Rough figures, taken from calculations and perturbed at random

approximate HSE06 gives a vacancy of C next to a vacancy of C in 3C-SiC (F-43m) a pairing energy (positive means attraction) for V_C⁺ + V_C²⁺ -> (V_C–V_C)³⁺ of -0.22 eV.

approximate HSE06 predicts that the N_O–N_O center in corundum (Al2O3) (remark: the host may rearrange around N_O–N_O(+3)) has a pairing energy (positive means attraction) for N_O⁺ + N_O²⁺ -> (N_O–N_O)³⁺ of 2.9 eV.

approximate HSE06 predicts that the Cd_Ga–H_i center in hexagonal GaN has a pairing energy (positive means attraction) for Cd_Ga⁻ + H_i⁺ -> (Cd_Ga–H_i)⁰ of 0.76 eV.